Neural-network predictions for known or invented materials.

Calculations on amorphous Al$_{0.69}$Ti$_{0.17}$La$_{0.07}$Si$_{0.07}$O$_{1.62}$ with ML-r2SCAN+rVV10 (remark: a learned potential made the glass) yield an energy of formation of -3.27 eV atom⁻¹.

With ML-r2SCAN+rVV10, we obtain for amorphous In$_{0.62}$Te$_{0.38}$ (remark: a learned potential made the glass) an energy of formation of -0.19 eV atom⁻¹.

Calculations on amorphous SiMgLaHfO$_{x}$N$_{y}$ (Si:Mg:La:Hf = 71:11:10:8, O:N = 80:20) with ML-r2SCAN+rVV10 (remark: a learned potential made the glass) yield an energy of formation of -2.69 eV atom⁻¹.

With ML-r2SCAN+rVV10, we obtain for amorphous Si27As24Te49 (remark: a learned potential made the glass) an energy of formation of 0.05 eV atom⁻¹.

Calculations on amorphous LaSiBO$_{x}$N$_{y}$ (La:Si:B = 49:40:11, O:N = 87:13) with ML-r2SCAN+rVV10 (remark: a learned potential made the glass) yield an energy of formation of -3.13 eV atom⁻¹.

Calculations on amorphous Hf50Mo27Zr23 oxide with ML-r2SCAN+rVV10 (remark: a learned potential made the glass) yield an energy of formation of -3.26 eV atom⁻¹.

With ML-r2SCAN+rVV10, we obtain for amorphous La$_{0.57}$Zr$_{0.22}$Si$_{0.21}$O$_{1.715}$ (remark: a learned potential made the glass) an energy of formation of -3.62 eV atom⁻¹.

Calculations on amorphous S41Si30Sn15Zn14 oxide with ML-r2SCAN+rVV10 (remark: a learned potential made the glass) yield an energy of formation of -2.13 eV atom⁻¹.